Surrogate-model predictions

monoclinic HfO2, P on O's site next to Sn on Hf's site / surrogate HSE06 (remark: shallow levels aren't counted) / ε(+5/+3) referenced to the valence band edge 1.83 eV
α-Al2O3, I_O-Zn_Al complex / ML-predicted HSE06 / E_B (neutral) 7.66 eV
SiC, Mn interstitial in the +2 charge state, 4H / ML-predicted r2SCAN / migration energy 2.89 eV
monoclinic ZrO2, As on Zr's site next to Cl on O's site / surrogate HSE06 (remark: shallow levels aren't counted) / 0/-2 level, VBM-referenced 4.28 eV